Surrogate-model predictions

With ML-HSE06, we obtain for Ba_Sc–Sr_Sc in cubic scandium oxide (space group Ia-3) a binding energy E_b for (Ba_Sc–Sr_Sc)^0 formed from Ba_Sc^1+ + Sr_Sc^1- (positive if bound) of 0.57 eV.
With ML-HSE06, we obtain for Mg_C–H_i in 4H-silicon carbide a binding energy E_b for (Mg_C–H_i)^0 formed from Mg_C^1- + H_i^1+ (positive if bound) of 2.19 eV.
Calculations on O on N's site next to interstitial F in h-BN (space group P63/mmc) with ML-predicted HSE06 yield a binding energy E_b for (O_N–F_i)^0 formed from O_N^1+ + F_i^1- (positive if bound) of 2.54 eV.
Calculations on Ti on Al's site next to interstitial Fe in wurtzite AlN (space group P63mc) with surrogate HSE06 yield a binding energy E_b for neutral pair from neutral constituents (positive if bound) of 0.67 eV.
Calculations on Sn_Si–Y_Si in silicon with ML-predicted HSE06 yield a binding energy E_b for neutral pair from neutral constituents (positive if bound) of 0.19 eV.
Calculations on Ga_W–Ti_W in 2H-tungsten diselenide with ML-predicted HSE06 yield a binding energy E_b for (Ga_W–Ti_W)^2- formed from Ga_W^1- + Ti_W^1- (positive if bound) of -0.21 eV.
With ML-predicted HSE06, we obtain for N on P's site next to a vacancy of In in zinc-blende InP (space group F-43m) (remark: shallow levels aren't counted) a charge-state transition level (2-/3-) under the CBM of 0.36 eV.
With ML-predicted HSE06, we obtain for B_Al–H_i in θ-alumina a binding energy E_b for (B_Al–H_i)^1+ formed from B_Al^0 + H_i^1+ (positive if bound) of 0.64 eV.
With estimated r2SCAN, we obtain for Sn_i migration in rhombohedral yttrium oxyfluoride (4+ charge state) a migration barrier of 2.45 eV.
Calculations on interstitial vanadium diffusion in zinc telluride (2+ charge state) with surrogate r2SCAN yield a migration barrier of 1.27 eV.
With ML-estimated HSE06, we obtain for interstitial Ga next to interstitial O in zinc-blende GaP (space group F-43m) (remark: shallow levels aren't counted) a charge-state transition level (1+/1-) referenced to the VBM of 2.14 eV.
Calculations on vacancy-mediated selenium diffusion on the oxygen sublattice in wurtzite beryllium oxide (neutral charge state) with ML-predicted r2SCAN yield a migration barrier of 5.13 eV.